cubic KH(110) on orthorhombic SiB3(010) was studied in ML-r2SCAN+rVV10 with HSE06 band edges, where its VBO (KH relative to SiB3) equals -1.44 eV. A substitutional fluorine impurity at the oxygen site in rhombohedral gallium(III) oxide (Ga2O3) in R-3c was studied in ML-HSE06 (remark: further charges may be stable), where its acceptor ionization energy (0/-1) equals 4.75 eV. Within ML-r2SCAN+rVV10, trigonal Y2Bi4S9 in P-3c1 is found to have an estimated bandgap of 1.74 eV. tetragonal Ag2BaGeS4(110) on orthorhombic La4O4Se3(110) was studied in ML-r2SCAN+rVV10 with HSE06 band edges, where its VBO (Ag2BaGeS4 relative to La4O4Se3) equals 0.57 eV. orthorhombic Zr6C4Sb in Cmcm was studied in ML-r²SCAN (remark: without LO-TO splitting), where its maximum zone-center phonon frequency (no LO-TO splitting) equals 630 1/cm. Within ML-r2SCAN with HSE06 band edges, a substitutional lithium impurity at the manganese site in trigonal MgMnO2 in P3m1 (remark: further charges may be stable) is found to have an acceptor ionization energy (0/-1) of 1.12 eV. Within ML-r2SCAN+rVV10, bilayer V2AgF12 (remark: this method failed a lab check) is found to have a separation work of 0.259 J m⁻². C24H26O6Sb2 in P-1 was studied in ML-r2SCAN+rVV10, where its electron effective mass m* equals 4.8 m_0. a-Si20.1Y9.4Al6.5O64 was studied in ML-r²SCAN (remark: a learned potential made the glass), where its static dielectric constant equals 7.8. Within ML-r²SCAN, a neutral Sn vacancy in Ca2SnC in Cmcm (Sn-rich) is found to have a defect formation enthalpy ΔHf of 1.30 eV. Mn7InGa7Fe28Sn3 in Cm was studied in ML-r²SCAN, where its formation energy per atom equals -0.01 eV atom⁻¹. orthorhombic magnesium metaborate (MgB2O4) in Pnma was studied in ML-r²SCAN, where its αV/3 at 300 K equals 8.6 ppm/°C. Within ML-r2SCAN+rVV10, triclinic ordered SrSe0.25S0.75 in P-1 is found to have a direction-averaged phonon thermal conductivity of the isotopically pure crystal at 300 K from the Boltzmann transport equation with r2SCAN of 7.2 W/(m K). Within ML-r²SCAN, amorphous P79Y21 oxynitride with 35% N (remark: a learned potential made the glass) is found to have a static dielectric constant of 8.0. orthorhombic Ni6Pd8In in Fmmm was studied in ML-r²SCAN, where its compression modulus equals 176 GPa. Within ML-r2SCAN+rVV10, a-GeTeSe (atomic ratio Ge:Te:Se = 18:50:32) (remark: a learned potential made the glass) is found to have a formation energy per atom (E_form) of -0.02 eV atom⁻¹. Within ML-r2SCAN with HSE06 band edges, a substitutional zirconium impurity at the scandium site in rhombohedral AgScO2 in R-3m (remark: further charges may be stable) is found to have a (+1/0) donor level above the valence band of 3.13 eV. Within ML-r²SCAN, Ca2La3Ga5Rh5 in Pm-3n is found to have an unscreened plasma frequency of 2.97 eV. tetragonal YHf2Zr6Ni3 in P4/nmm was studied in ML-r²SCAN, where its compression modulus equals 101 GPa. Within ML-PBEsol+U, monoclinic Ta2Cu2AsO8 in C2/m is found to have a low-frequency dielectric constant of 28.8. Within ML-r2SCAN with hybrid band edges, a-Y0.7Sc0.3O1.35 on a GaN substrate (remark: a learned potential made the glass; this method failed a lab check) is found to have a CBO (Y0.7Sc0.3O1.35 relative to GaN) of 1.39 eV. a-Ti28.7Zr4.7O66.7 was studied in ML-r2SCAN+rVV10 (remark: a learned potential made the glass), where its dens. equals 4.18 g cm⁻³. Within ML-r²SCAN, the (21-3) monoclinic Pd10Au3Zn4GaAl2As10 surface in C2 is found to have a specific surface energy of 0.84 J m⁻². HfN on AlGaSb2(001) was studied in ML-r2SCAN with HSE06 band edges (remark: this method failed a lab check), where its electron barrier height equals 0.61 eV.